Neural-network predictions (not simulated directly).

## amorphous As33Ge7Te60
ML-r2SCAN+rVV10 results
remark: a learned potential made the glass
Young's modulus: 19.5 GPa

## amorphous W45Ni30P25
ML-r2SCAN results
remark: a learned potential made the glass; the modulus is about 15% above a fully relaxed glass's
Young's modulus: 192 GPa

## a-Si–Sb–Se (34 at.% Si, 13 at.% Sb and 53 at.% Se)
ML-r2SCAN+rVV10 results
remark: a learned potential made the glass
Young's modulus: 20.3 GPa

## a-Ta–As–Se (8 at.% Ta, 5 at.% As and 87 at.% Se)
ML-r2SCAN+rVV10 results
remark: a learned potential made the glass
Young's modulus: 14.4 GPa

## a-Ti0.67Si0.21Ga0.12Ox
ML-r2SCAN+rVV10 results
remark: a learned potential made the glass
Young's modulus: 100 GPa

## amorphous titanium hafnium germanium oxide (Hf/(Ti+Hf+Ge) = 0.41, Ge/(Ti+Hf+Ge) = 0.04)
ML-r2SCAN+rVV10 results
remark: a learned potential made the glass
Young's modulus: 131 GPa

## amorphous In69Ge4La27
ML-r2SCAN+rVV10 results
remark: a learned potential made the glass
Young's modulus: 47.9 GPa

## Fe–Hf–B metallic glass (82 at.% Fe, 8 at.% Hf and 10 at.% B)
ML-r2SCAN results
remark: a learned potential made the glass; the modulus is about 15% above a fully relaxed glass's
Young's modulus: 145 GPa

## a-SnBOx (Sn:B = 89:11)
ML-r2SCAN+rVV10 results
remark: a learned potential made the glass
Young's modulus: 122 GPa

## a-Ge–Te–Se (32 at.% Ge, 12 at.% Te and 56 at.% Se)
ML-r2SCAN+rVV10 results
remark: a learned potential made the glass
Young's modulus: 16.8 GPa

## amorphous La64Sc36 oxide
ML-r2SCAN+rVV10 results
remark: a learned potential made the glass
Young's modulus: 92 GPa

## a-Hf0.6Ti0.18Nb0.11La0.11Ox
ML-r2SCAN+rVV10 results
remark: a learned potential made the glass
Young's modulus: 127 GPa

## amorphous silicon tin oxide (Sn/(Si+Sn) = 0.5)
ML-r2SCAN+rVV10 results
remark: a learned potential made the glass
Young's modulus: 79 GPa

## a-Mg–N–O–H (46 at.% Mg, 7 at.% N, 7 at.% O and 40 at.% H, mass density 1.882 g cm⁻³)
ML-r2SCAN+rVV10 results
remark: a learned potential made the glass
Young's modulus: 63 GPa

## Fe–Co–Si metallic glass (59 at.% Fe, 9 at.% Co and 32 at.% Si)
ML-r2SCAN results
remark: a learned potential made the glass; the modulus is about 15% above a fully relaxed glass's
Young's modulus: 169 GPa

## a-Al0.6Hf0.22Si0.13Sc0.05Ox
ML-r2SCAN+rVV10 results
remark: a learned potential made the glass
Young's modulus: 139 GPa

## amorphous Sr65La30Al5 oxynitride with 44% N
ML-r2SCAN+rVV10 results
remark: a learned potential made the glass
Young's modulus: 51.4 GPa

## a-Ba0.55Zr0.32La0.13Ox
ML-r2SCAN+rVV10 results
remark: a learned potential made the glass
Young's modulus: 57 GPa

## amorphous Ta75Sr25 oxide
ML-r2SCAN+rVV10 results
remark: a learned potential made the glass
Young's modulus: 78 GPa

## a-Ge–Te–Se (47 at.% Ge, 33 at.% Te and 20 at.% Se)
ML-r2SCAN+rVV10 results
remark: a learned potential made the glass
Young's modulus: 27.8 GPa

## Fe–Co–B–P metallic glass (65 at.% Fe, 27 at.% Co, 5 at.% B and 3 at.% P)
ML-r2SCAN results
remark: a learned potential made the glass; the modulus is about 15% above a fully relaxed glass's
Young's modulus: 154 GPa

## amorphous Ti78Ni22 oxide
ML-r2SCAN+rVV10 results
remark: a learned potential made the glass
Young's modulus: 123 GPa

## amorphous Cu58Hf22Pb20
ML-r2SCAN results
remark: a learned potential made the glass; the modulus is about 15% above a fully relaxed glass's
Young's modulus: 66 GPa

## a-TaScOx (Ta:Sc = 91:9)
ML-r2SCAN+rVV10 results
remark: a learned potential made the glass
Young's modulus: 93 GPa

## amorphous Zr57Cu43 oxide
ML-r2SCAN+rVV10 results
remark: a learned potential made the glass
Young's modulus: 118 GPa

## amorphous Nb73Ta21Al6 oxide
ML-r2SCAN+rVV10 results
remark: a learned potential made the glass
Young's modulus: 70 GPa

## amorphous H48Ga28Si24 at 2.104 g/cm³
ML-r2SCAN+rVV10 results
remark: a learned potential made the glass
Young's modulus: 81 GPa

## Ir–Fe–Ti metallic glass (59 at.% Ir, 35 at.% Fe and 6 at.% Ti)
ML-r2SCAN results
remark: a learned potential made the glass; the modulus is about 15% above a fully relaxed glass's
Young's modulus: 164 GPa

## a-Nb–Si–Se (10 at.% Nb, 35 at.% Si and 55 at.% Se)
ML-r2SCAN+rVV10 results
remark: a learned potential made the glass
Young's modulus: 21.9 GPa

## amorphous Si53Al32Zr15 oxynitride with 38% N
ML-r2SCAN+rVV10 results
remark: a learned potential made the glass
Young's modulus: 150 GPa

## a-Ge–Si–Se (22 at.% Ge, 54 at.% Si and 24 at.% Se)
ML-r2SCAN+rVV10 results
remark: a learned potential made the glass
Young's modulus: 71 GPa

## amorphous As25Se34Te41
ML-r2SCAN+rVV10 results
remark: a learned potential made the glass
Young's modulus: 16.8 GPa